Machine-learning estimates, not calculations

{"compound": "Cu(100) on top of BaF2(110)", "method": "ML-estimated r2SCAN+rVV10", "remark": "this method failed a lab check: work of separation", "work of separation [J/m²]": 0.43}
{"compound": "Cu(100) on top of Cr3Si(110)", "method": "ML-estimated r2SCAN+rVV10", "work of separation [J/m²]": 4.1}
{"compound": "P42/mnm RuO2(100) on P63/mmc Ti2InN(10-10)", "method": "ML-estimated r2SCAN+rVV10", "work of separation [J/m²]": 2.72}
{"compound": "P42/mnm MgF2(100) on I41/amd LuPO4(110)", "method": "ML-estimated r2SCAN+rVV10", "work of separation [J/m²]": 1.64}
{"compound": "YB2(10-11) on top of Pt(100)", "method": "ML-estimated r2SCAN+rVV10", "work of separation [J/m²]": 4.61}
{"compound": "Pm-3n V3Ge(111) on Im-3m Fe(111)", "method": "ML-estimated r2SCAN+rVV10", "work of separation [J/m²]": 5.5}
{"compound": "P42/mnm TaO2(100) on Pm-3n Mo3Si(110)", "method": "ML-estimated r2SCAN+rVV10", "work of separation [J/m²]": 2.48}
{"compound": "LuIr2(100) on top of ZrSe3(001)", "method": "ML-estimated r2SCAN+rVV10", "remark": "this method failed a lab check: work of separation", "work of separation [J/m²]": 1.7}
{"compound": "Nb21S8(110) on top of CoPt(001)", "method": "ML-estimated r2SCAN+rVV10", "work of separation [J/m²]": 4.58}
{"compound": "Co2MnGa(110) on top of YSi(111)", "method": "ML-estimated r2SCAN+rVV10", "work of separation [J/m²]": 2.88}
{"compound": "Hf2Ge(101) on top of ScTe(10-10)", "method": "ML-estimated r2SCAN+rVV10", "work of separation [J/m²]": 1}
{"compound": "film of Rh(001) on scheelite-structured CaMoO4(112)", "method": "ML-estimated r2SCAN+rVV10", "remark": "this method failed a lab check: a work of adhesion's change between two substrates", "work of separation [J/m²]": 1.08}
{"compound": "Pnnm Pd2B(010) on Fdd2 Sr3As4(010)", "method": "ML-estimated r2SCAN+rVV10", "remark": "this method failed a lab check: work of separation", "work of separation [J/m²]": 1.42}
{"compound": "SnF4(001) on top of AgCuS(110)", "method": "ML-estimated r2SCAN+rVV10", "work of separation [J/m²]": 0.51}
{"compound": "LiCl(100) on top of Ge4As2Te7(0001)", "method": "ML-estimated r2SCAN+rVV10", "work of separation [J/m²]": 0.26}
{"compound": "P4/nmm HfSiS(001) on Fm-3m LaSb(100)", "method": "ML-estimated r2SCAN+rVV10", "work of separation [J/m²]": 0.45}
{"compound": "LaPb3(100) on top of Zr3GeO8(001)", "method": "ML-estimated r2SCAN+rVV10", "remark": "this method failed a lab check: work of separation", "work of separation [J/m²]": 1.81}
{"compound": "AgScSe2(10-12) on top of SnSe(100) [Pnma]", "method": "ML-estimated r2SCAN+rVV10", "work of separation [J/m²]": 0.34}
{"compound": "Pt5Se4(001) on top of HfMo2(110)", "method": "ML-estimated r2SCAN+rVV10", "work of separation [J/m²]": 3.35}
{"compound": "Ti3Al(0001) on top of Sr(0001)", "method": "ML-estimated r2SCAN+rVV10", "work of separation [J/m²]": 1.94}
{"compound": "Mo3B2(100) on top of CuInTe2(001)", "method": "ML-estimated r2SCAN+rVV10", "remark": "this method failed a lab check: work of separation", "work of separation [J/m²]": 2.67}
{"compound": "HoHg(100) on top of K3AuO(100)", "method": "ML-estimated r2SCAN+rVV10", "remark": "this method failed a lab check: work of separation", "work of separation [J/m²]": 1.29}
{"compound": "FeRh(110) on top of W5Si3(110)", "method": "ML-estimated r2SCAN+rVV10", "work of separation [J/m²]": 4.35}
{"compound": "Ba3Nb2O8(01-12) on top of SrP(10-10)", "method": "ML-estimated r2SCAN+rVV10", "work of separation [J/m²]": 1.04}